Surrogate-model predictions

formula & theory & remark & W_sep [J m⁻²] \\
\hline
I41/amd Sn(101) on Im-3m Nb(100) & ML-estimated r²SCAN+rVV10 & - & 3.27 \\
tetragonal Hf2Ge (101) on cubic Na2Te (110) & ML-estimated r²SCAN+rVV10 & this method failed a lab check: work of separation & 0.78 \\
Im-3m Cr(110) on P63/mmc Hf2S(0001) & ML-estimated r²SCAN+rVV10 & - & 3.41 \\
orthorhombic NiB (110) on tetragonal La2O2Te (102) & ML-estimated r²SCAN+rVV10 & this method failed a lab check: work of separation & 1.38 \\
orthorhombic Zr2Se (010) on trigonal HfS2 (0001) & ML-estimated r²SCAN+rVV10 & this method failed a lab check: work of separation & 1.59 \\
Pm-3m TmTl(100) on P-62m TaN(10-11) & ML-estimated r²SCAN+rVV10 & - & 3.19 \\
P-43m Cu3TaTe4(110) on Pm-3m BaZrO3(110) & ML-estimated r²SCAN+rVV10 & - & 0.76 \\
F-43m AlSb(110) on P42/mnm MgH2(110) & ML-estimated r²SCAN+rVV10 & - & 0.89 \\
cubic RbGeI3 (110) on orthorhombic LaYO3 (001) & ML-estimated r²SCAN+rVV10 & - & 0.43 \\
cubic ThRh3 (110) on cubic Li2AgSb (110) & ML-estimated r²SCAN+rVV10 & this method failed a lab check: work of separation & 2.56 \\
cubic YPt3 (100) on tetragonal Ag2BaGeS4 (110) & ML-estimated r²SCAN+rVV10 & this method failed a lab check: work of separation & 1.77 \\
TiAl (101) deposited on rutile-structured OsO2 (110) & ML-estimated r²SCAN+rVV10 & this method has passed no lab check, and failed one on pairs that react & 4.18 \\
cubic Rh (111) on hexagonal SrPd5 (10-10) & ML-estimated r²SCAN+rVV10 & - & 3.44 \\
cubic K (111) on tetragonal NbGa3 (001) & ML-estimated r²SCAN+rVV10 & - & 1.11 \\
Fm-3m Ca(100) on Pm-3m ScRh3(100) & ML-estimated r²SCAN+rVV10 & - & 3.08 \\
orthorhombic PtGe (001) on monoclinic NbTe2 (10-1) & ML-estimated r²SCAN+rVV10 & - & 0.5 \\
Cu (111) deposited on ilmenite-structured ZnTiO3 (10−14) & ML-estimated r²SCAN+rVV10 & this method failed a lab check: a work of adhesion's change between two substrates & 1.06 \\
tetragonal SrZnF4 (101) on orthorhombic BaTiO3 (100) & ML-estimated r²SCAN+rVV10 & - & 1.4 \\
P6/mmm AlB2(10-11) on P-3m1 Sc2C(0001) & ML-estimated r²SCAN+rVV10 & - & 3.16 \\
RuAl (110) deposited on B-type pentoxide-structured Ta2O5 (111) & ML-estimated r²SCAN+rVV10 & this method failed a lab check: a work of adhesion's change between two substrates & 1.42 \\
cubic SrTl (111) on tetragonal Pa (110) & ML-estimated r²SCAN+rVV10 & - & 1.89 \\
cubic ErSb (100) on cubic LaS (100) & ML-estimated r²SCAN+rVV10 & - & 1.52 \\
Fm-3m Co2MnSi(111) on I41md TaAs(001) & ML-estimated r²SCAN+rVV10 & - & 5.02 \\
Fm-3m CoSi2(111) on P63/mmc Er(0001) & ML-estimated r²SCAN+rVV10 & - & 4.19 \\